Rough figures, taken from calculations and perturbed at random

| formula | space group | system | method | remark | result |
|---|---|---|---|---|---|
| hafnon (HfSiO4) | - | vacant O site and P at a site normally held by Si side by side | approximate HSE06 | - | binding energy in the neutral charge state 1.54 eV |
| 4H-SiC | - | B_Si-B_Si pair | approximate HSE06 | - | energy gain upon B_Si(0) + B_Si(0) → B_Si–B_Si(0) 0.92 eV |
| wurtzite GaN | - | substitutional Sn on the Ga site next to Mn at a site normally held by Ga | approximate HSE06 | - | binding energy (Fermi level at the conduction band's bottom) 0.58 eV |
| c-Si | - | nearest-neighbor pair of a Li interstitial and a B atom occupying a Si site | approximate HSE06 | - | fixed-charge binding energy (q = 0) 0.6 eV |
| hexagonal La2O3 | P-3m1 | O atom at an interstitial site beside Hf on the La site | approximate HSE06 | - | charge-conserving binding energy for Hf_La(+1) + O_i(-2) → Hf_La–O_i(-1) 0.8 eV |
| monoclinic ZrO2 | P21/c | complex of interstitial O and an extra O atom between lattice sites at nearest-neighbour separation | approximate HSE06 | - | stabilization energy of the pair in O_i(-2) + O_i(0) → O_i–O_i(-2) -0.25 eV |
| α-Al2O3 | R-3c | O monovacancy in the first coordination shell of one Ge atom in place of a host Al atom | approximate HSE06 | Ge_Al–v_O(-3) can rearrange into a lower defect; Ge_Al–v_O can rearrange into a lower defect; some electrons of Ge_Al(-3) may be the host's own | energy released by the reaction Ge_Al(-3) + v_O(0) → Ge_Al–v_O(-3) 3.06 eV |
| wurtzite AlN | P63mc | Mg on Al's site next to a vacancy of Al | approximate HSE06 | Mg_Al–v_Al can rearrange into a lower defect; v_Al can rearrange into a lower defect | binding energy associated with Mg_Al(-1) + v_Al(-2) → Mg_Al–v_Al(-3) -0.34 eV |
| rhombohedral LaAlO3 | - | nearest-neighbor pair of a vacancy on the lanthanum site and hafnium on the aluminum site | approximate HSE06 | - | pair binding energy (Hf_Al(+1) + v_La(-3) → Hf_Al–v_La(-2)) 0.73 eV |
| Ge-I | - | B_Ge-Li_i complex | approximate HSE06 | - | binding energy of the neutral pair 0.73 eV |
| beta-Ga2O3 | C2/m | Mg-on-Ga substitution in the first coordination shell of substitutional N on the O site | approximate HSE06 | - | binding energy for all-neutral constituents 0.91 eV |
| cubic In2O3 | - | In vacancy beside Ti on the In site | approximate HSE06 | the host may rearrange around Ti_In–v_In(+2); the host may rearrange around v_In(+1) | association energy for Ti_In(+1) + v_In(+1) → Ti_In–v_In(+2) 0.39 eV |